Approximate values: calculated results with some random noise added.

The approximate hybrid DFT (HSE06) prediction for the E_seg (relative to bulk GaP) of H_i at the GaP/Si(001) heterointerface (1.69×10¹⁴/cm²) is about -0.34 eV.
Within the approximate DFT (r2SCAN) approximation, the E_seg (relative to bulk In0.5Al0.5As) for Fe replacing Al, Ga or In at the interface of In0.5Al0.5As grown on (001) In0.5Ga0.5As (1.44×10¹⁴/cm²) takes the value -0.1 eV.
The approximate DFT (r2SCAN) E_seg (relative to bulk GaN) for In replacing Al or Ga at the interface of AlN grown on GaN(0001) (0.71×10¹⁴/cm²) is about -0.2 eV.
System: In replacing Al or Ga at the interface of Al0.25Ga0.75N grown on GaN(0001) (0.71×10¹⁴/cm²); functional: approximate DFT (r2SCAN); E_seg (relative to bulk Al0.25Ga0.75N): about -0.02 eV.
Approximate DFT (r2SCAN) | Pb_Ge or Pb_Si at the Si0.5Ge0.5/Ge(001) heterointerface (0.78×10¹⁴/cm²) (remark: the alloy is an ordered stand-in) | energy of segregation from the germanium interior to the interface | about 0.00 eV
Applied to F_i at the In0.5Ga0.5As/InP(001) heterointerface (0.72×10¹⁴/cm²), approximate DFT (r2SCAN) gives the E_seg (relative to bulk In0.5Ga0.5As) as about -0.24 eV.
Approximate DFT (r2SCAN) puts the energy of segregation from the silicon interior to the interface for Cu as an interstitial at the interface of Si on Si0.75Ge0.25(001) (1.66×10¹⁴ per cm²) (remark: the alloy is an ordered stand-in) at about 0.0 eV.
Approximate DFT (r2SCAN) E_seg (relative to bulk AlN) for Sb incorporated on the N sublattice at the AlN-on-GaN(0001) interface (0.71×10¹⁴/cm²): about -1.77 eV.
The predicted E_seg (relative to bulk Al0.25Ga0.75N) for Ge in place of Al or Ga at the interface of Al0.25Ga0.75N on GaN(0001) (0.95×10¹⁴ per cm²), using approximate DFT (r2SCAN), is about -0.03 eV.
The approximate hybrid DFT (HSE06) number for the E_seg (relative to bulk Si0.75Ge0.25) of the Si0.75Ge0.25/Si(110) heterostructure with an interfacial Ge or Si atom replaced by Bi (1.19×10¹⁴/cm²) (remark: the alloy is an ordered stand-in) is 0.04 eV.
The E_seg (relative to bulk Si0.5Ge0.5) for Te in place of Ge or Si at the interface of Si0.5Ge0.5 on Si(001) (0.84×10¹⁴ per cm²) (remark: the alloy is an ordered stand-in), according to approximate DFT (r2SCAN), is about -0.15 eV.
Q: What is the approximate hybrid DFT (HSE06) E_seg (relative to bulk GaAs) for Na_i at the GaAs/Ge(001) heterointerface (1.55×10¹⁴/cm²)? A: -0.18 eV.
For Cu_i at the GaAs/Ge(110) heterointerface (1.46×10¹⁴/cm²) (remark: another sort of site lies lower), the energy of segregation from the germanium interior to the interface expected from approximate DFT (r2SCAN) is 0.00 eV.
In approximate DFT (r2SCAN), the E_seg (relative to bulk Si0.5Ge0.5) associated with the Si0.5Ge0.5/Si(001) heterostructure with an interfacial Ge or Si atom replaced by S (0.84×10¹⁴/cm²) (remark: the alloy is an ordered stand-in) is about 0.02 eV.
The approximate hybrid DFT (HSE06) result for the E_seg (relative to bulk In0.5Al0.5P) of As incorporated on the P sublattice at the In0.5Al0.5P-on-In0.5Ga0.5P(001) interface (1.55×10¹⁴/cm²) is -0.02 eV.
Next is Sn replacing Al or Ga at the interface of AlAs grown on GaAs(001) (1.56×10¹⁴/cm²), where approximate hybrid DFT (HSE06) puts the E_seg (relative to bulk GaAs) at 0.0 eV.
